Surrogate-model predictions

[ML-r2SCAN+rVV10] Cu(100)/Nb3Sn(110): work of separation = 3.9 J/m²
[ML-r2SCAN+rVV10] Rb2S(110)/CuAlSe2(110): work of separation = 0.9 J/m²
[ML-r2SCAN+rVV10] CoAl(110)/TaRu(110): work of separation = 4.6 J/m²
[ML-r2SCAN+rVV10] P63mc Ru7B3(0001) on F-43m AlP(111)A (remark: this method failed a lab check: work of separation): work of separation = 3.7 J/m²
[ML-r2SCAN+rVV10] P63/mmc Ti3SiC2(10-12) on P42/mnm IrO2(110): work of separation = 3.4 J/m²
[ML-r2SCAN+rVV10] CaTi2O4(010)/Pb(110): work of separation = 1.2 J/m²
[ML-r2SCAN+rVV10] Nb2GaC(0001)/TiW(100) [bcc (100)]: work of separation = 4.2 J/m²
[ML-r2SCAN+rVV10] RbTbSe2(10-11)/AgAlS2(110): work of separation = 0.4 J/m²
[ML-r2SCAN+rVV10] Tb(10-10)/ScAl3C3(0001) (remark: this method failed a lab check: work of separation): work of separation = 2.6 J/m²
[ML-r2SCAN+rVV10] Cmc21 MoP2(010) on Cmcm LaRh(010): work of separation = 2.4 J/m²
[ML-r2SCAN+rVV10] TbHg(100)/Sr(10-11): work of separation = 1.4 J/m²
[ML-r2SCAN+rVV10] Ru2Si(010)/K3AuO(110) (remark: this method failed a lab check: work of separation): work of separation = 0.7 J/m²
[ML-r2SCAN+rVV10] CaTiSiO5(100)/UO2F2(0001): work of separation = 0.4 J/m²
[ML-r2SCAN+rVV10] P-3m1 Ta2C(0001) on C2/c SrAl4O7(100) (remark: this method failed a lab check: work of separation): work of separation = 1.8 J/m²
[ML-r2SCAN+rVV10] LuPd(111)/Na2Se(111) (remark: this method failed a lab check: work of separation): work of separation = 1.1 J/m²
[ML-r2SCAN+rVV10] ZrSi2(010)/SiC(110) (F-43m) (remark: this method failed a lab check: work of separation): work of separation = 2.9 J/m²